{"compound": "SnCd2SiAs4", "space_group": "I-4, No. 82", "system": "Ge_As center, in the growth that favours it most", "method": "ML-r2SCAN+rVV10 with HSE06 band edges", "remark": "further charges may be stable", "formation energy with Fermi level in mid gap [eV]": 1.0}
{"compound": "GeTeS", "space_group": "P-3m1, No. 164", "system": "(01-13) surface", "method": "ML-r2SCAN+rVV10", "surface energy [J/m2]": 0.2}